Estimates, from a fitted model

Table. ML-estimated band gap [eV].
Ti<sub>0.2</sub>Sn<sub>0.8</sub>O<sub>2</sub>, 3.71
AgGa<sub>0.21</sub>In<sub>0.79</sub>Te<sub>2</sub>, 1.05
Fe<sub>3</sub>YN<sub>4</sub>, 0.35
Ba3TaMnCd6As9, 0.52
I<sub>8</sub>W<sub>2</sub>C, 1.08
Ag<sub>3</sub>SeBr<sub>0.09</sub>I<sub>0.91</sub>, 0.87
In<sub>0.2</sub>Ga<sub>0.8</sub>P, 2.24
Pnma CuLiPO<sub>4</sub>, 3.27
Y<sub>2.4</sub>Bi<sub>0.6</sub>GaS<sub>6</sub>, 2.11
K<sub>2</sub>CdSn<sub>2</sub>S<sub>6</sub>, 2.51
Ag<sub>2</sub>In<sub>1.97</sub>B<sub>0.03</sub>SiSe<sub>6</sub>, 1.74
P6<sub>3</sub>/mmc Cd<sub>3</sub>HfP<sub>3</sub>, 0.81
P2<sub>1</sub>3 Hg<sub>7</sub>SnAs<sub>4</sub>Br<sub>6</sub>, 1.62
GaNa<sub>3</sub>Te<sub>3</sub>, 2.06
I-4 Cu<sub>1.5</sub>Ag<sub>0.6</sub>Zn<sub>1.04</sub>Ge<sub>0.48</sub>Si<sub>0.48</sub>S<sub>4</sub>, 2.47
CaNb<sub>3.75</sub>Ta<sub>0.25</sub>O<sub>11</sub>, 3.70